These notes report only estimates from a machine-learned model of what the named methods would give, not calculations or measurements. Some random noise has been added.

Here the interface segregation energy (referenced to the dopant inside the semiconductor, negative if the best interface site attracts it) for selenium at a site normally held by Si where a-Al0.6Hf0.4O1.7 meets SiGe (001) (remark: an idealized interface; a learned potential made the glass) is given by surrogate r²SCAN as -1.23 eV.
Our surrogate r²SCAN estimate of the segregation energy (energy change on moving the dopant from inside the semiconductor to its most stable interface site) for an extra nitrogen atom between lattice sites sitting between the a-Dy0.9Si0.1O1.55 film and the SiGe (001) surface (remark: an idealized interface; a learned potential made the glass) is -1.18 eV.
If you need the binding energy of the complex for neutral defects (isolated defects minus complex) for the indium–rhenium complex (In_Ge–Re_Si) in zinc-blende SiGe (atomically ordered alloy), surrogate HSE gives 0.05 eV.
This section concerns an interface holding oxygen at a coverage of 0.83 ML between W (110) and Sr-terminated SrVO3 (001) (cubic perovskite structure) (remark: this method has passed no lab check, and failed one on pairs that react), whose relaxed separation work (lower of the values for leaving the impurity on the film or on the substrate) in surrogate r2SCAN+rVV10 is about 1.4 J/m².
For a defect pair of a Ge vacancy and a N substitutional on Ge in zinc blende SiGe (F-43m, chemically ordered alloy), surrogate HSE gives the binding energy of the complex (neutral pair from neutral constituents, energy cost of separating the pair) as 2.22 eV.
Estimated relaxed work of separation (impurity left on the energetically preferred surface) for a layer of Ba (110) on a substrate of Sc2O3 (110) (bixbyite structure) with boron at 5.1 atoms per nm² sandwiched between them (remark: this method failed a lab check: a work of adhesion's change between two substrates) (surrogate r2SCAN+rVV10): 0.75 J/m².
For the segregation energy of phosphorus on a host lattice site at the interface that Ge (110) forms with ZrSi (remark: an idealized interface), surrogate r²SCAN yields -1.62 eV.
For the binding energy of the added interstitial of the defect in diamond cubic Si (Fd-3m) made by adding the Sc_i defect to the dopant-decorated vacancy As4V (remark: all defects neutral), surrogate HSE yields 2.3 eV.
